Surrogate-model predictions

tetragonal YSi2(001) on NbP(001) by estimated r2SCAN+rVV10 => ideal work of separation (W_sep) 3.61 J/m²
SrTl(100) on NiAl(110) by estimated r2SCAN+rVV10 => ideal work of separation (W_sep) 1.93 J/m²
LaH2(111) on In4Sn3O12(001) by estimated r2SCAN+rVV10 (remark: this method failed a lab check: work of separation) => ideal work of separation (W_sep) 2.85 J/m²
Zr3Al3C5(0001) on Be(10-10) by estimated r2SCAN+rVV10 => ideal work of separation (W_sep) 2.63 J/m²
BaAg5(10-10) on CuSe2(010) by estimated r2SCAN+rVV10 => ideal work of separation (W_sep) 1.65 J/m²
ZrS2(0001) on ZrCoBi(100) by estimated r2SCAN+rVV10 => ideal work of separation (W_sep) 1.33 J/m²
Ibam V6Si5(010) on Fm-3m RbF(100) by estimated r2SCAN+rVV10 (remark: this method failed a lab check: work of separation) => ideal work of separation (W_sep) 0.73 J/m²
Cmcm ScGe(010) on F-43m NiMnSb(111) by estimated r2SCAN+rVV10 => ideal work of separation (W_sep) 2.51 J/m²
NiSi(001) on HfTe3(001) by estimated r2SCAN+rVV10 => ideal work of separation (W_sep) 1.01 J/m²
Nb(110) on cubic CdS(111)A by estimated r2SCAN+rVV10 (remark: this method failed a lab check: work of separation) => ideal work of separation (W_sep) 2.71 J/m²
Ti2O(01-11) on TaN(10-11) (P-6m2) by estimated r2SCAN+rVV10 => ideal work of separation (W_sep) 3.67 J/m²
Sr2PdO3(001) on AlAs(110) by estimated r2SCAN+rVV10 => ideal work of separation (W_sep) 0.92 J/m²